Within ML-HSE06, AsLa8O8P7Zn8 (P4/nmm, no. 129) is found to have a predicted minimum vertical band gap in the presence of SOC of 0.89 eV.